Estimated by a model fitted to DFT

compound	space group	system	method	remark	result
ferroelectric orthorhombic HfO2	-	Cu(Hf)-Si(Hf) pair	estimated DFT-HSE06	shallow levels aren't counted	transition level ε(-1/0) measured down from the CBM 4.98 eV
tetragonal SrTiO3	I4/mcm	Ga on O's site next to Y on Ti's site	ML-DFT-HSE06	shallow levels aren't counted	transition level ε(+2/+4) measured from the VBM 1.83 eV